Estimated by a model fitted to DFT

surrogate HSE06 predicts that an extra Co atom between lattice sites directly beside Ga at a site normally held by Si in 4H-SiC has a binding energy (positive if they attract) (Ga_Si(-1) + Co_i(+1) → Ga_Si–Co_i(0)) of 0.75 eV.

estimated HSE06 predicts that a Fe_Mg substitution next to a vacancy on the Mg site in rock-salt MgO has a binding energy (positive if they attract) (Fe_Mg(+2) + v_Mg(0) → Fe_Mg–v_Mg(+2)) of 0.57 eV.

ML-predicted r2SCAN predicts that the interstitial Au atom with charge +1 in monoclinic ZrO2 has a long-range migration barrier of 2.34 eV.

ML-estimated HSE06 predicts that an interstitial Ni atom with the Bi-on-Ge substitution as its nearest neighbour in Ge-I has a binding energy (positive if they attract) (Bi_Ge(+1) + Ni_i(0) → Bi_Ge–Ni_i(+1)) of -0.1 eV.

surrogate HSE06 gives Cu replacing a C atom next to substitutional N on the C sublattice in diamond a binding energy of the pair in charge state -1 of 4.92 eV.

ML-predicted HSE06 gives Zn on Al's site next to interstitial O in α-Al2O3 (remark: shallow levels aren't counted) a position of the +2/+1 level above the VBM of 0.16 eV.

ML-HSE06 gives a vacancy of Hf next to interstitial O in monoclinic HfO2 (remark: shallow levels aren't counted) a transition level for +1/0 relative to the VBM of 1.06 eV.

ML-HSE06 predicts that a Cu_i interstitial beside an extra, interstitial Cu atom in tungstenite (WS2) (space group P63/mmc) (remark: shallow levels aren't counted) has an energy of the +2/0 transition above the valence band top of 0.64 eV.

ML-predicted HSE06 gives the Nb_Hf-Sc_Hf complex in HfSiO4 (space group I41/amd) a defect-pair binding energy for Nb_Hf(+1) + Sc_Hf(-1) → Nb_Hf–Sc_Hf(0) of 0.32 eV.

ML-estimated HSE06 predicts that a complex of Zn at a Si site and an extra, interstitial Cl atom in silicon has a Fermi-level-dependent binding energy at the conduction band's bottom of 1.44 eV.

estimated HSE06 predicts that Co in interstitial configuration with charge +1 in YF3 (orthorhombic) has a hopping barrier for long-range diffusion of 1.36 eV.

ML-HSE06 gives a manganese atom at an interstitial site beside zirconium substituting for indium in InGaZnO4 (space group P2/m) (an ordered alloy) a binding energy evaluated at mid-gap of -0.63 eV.

surrogate r2SCAN predicts that Zr migration by the vacancy mechanism in CaF2 (space group Fm-3m) (fluorite-type, on Ca's site, paired with a vacancy of Ca, charge -2) has a long-range migration barrier of 2.37 eV.

ML-estimated r2SCAN predicts that migration of interstitial S in GeO2 (space group P42/mnm) (rutile, charge -2) has a migration energy of 0.57 eV.

estimated HSE06 predicts that a nearest-neighbor pair of an extra, interstitial sodium atom and a carbon atom at an interstitial site in β-Si3N4 (remark: shallow levels aren't counted) has a 0/-1 level, VBM-referenced of 3.03 eV.

ML-estimated HSE06 gives Lu hopping via vacancies in AlAs (space group F-43m) (zinc-blende, on Al's site, paired with a vacancy of Al, charge -3) a kinetic barrier to long-range diffusion of 2.16 eV.

ML-predicted HSE06 predicts that Cl on As moving with a neighbouring V_As carrying total charge +3 in zinc-blende GaAs has a long-range migration barrier of 2.39 eV.

ML-estimated HSE06 predicts that the F_i defect immediately neighbouring substitutional Fe on the Si site in α-quartz SiO2 has a binding energy (positive if they attract) (Fe_Si(0) + F_i(0) → Fe_Si–F_i(0)) of 1.49 eV.

ML-predicted HSE06 predicts that a nearest-neighbor pair of Ti on the Ga site and a Ca atom occupying a Ga site in wurtzite GaN (space group P63mc) has a pair binding energy at total charge 0 of 0.73 eV.

ML-HSE06 predicts that the first-neighbour pair formed by an extra O atom between lattice sites and the Lu_Y substitutional defect in C-type Y2O3 has a charge-conserving binding energy for Lu_Y(0) + O_i(0) → Lu_Y–O_i(0) of 0.08 eV.

surrogate HSE06 gives the Ga_Si-Zn_Si complex in zinc-blende SiGe (an ordered alloy) a E_B (neutral) of 0.14 eV.

surrogate HSE06 gives Cl on O's site next to Nb on Ga's site in monoclinic Ga2O3 a binding energy, neutral complex from neutral partners of -0.03 eV.

ML-HSE06 gives Na on Si's site next to interstitial Ni in orthorhombic Si2N2O (remark: shallow levels aren't counted) a -2/-3 level relative to the VBM of 4.77 eV.

surrogate HSE06 gives the first-neighbour pair formed by W occupying one Al site and the Mg_Al substitutional defect in wurtzite AlN a charge-neutral pair binding energy of 3.84 eV.